At the ML-r2SCAN level, a crystalline Ti3Mg/Al2O3 stack, with 7 O/nm² at the interface (remark: a learned potential made the glass; this method failed a lab check) shows a Φ_m,eff of 3.34 eV.

According to ML-r2SCAN, Pt3Sn on amorphous HfO2 with 2 O/nm² between them (remark: a learned potential made the glass; this method failed a lab check) has a Φ_m,eff of 5.31 eV.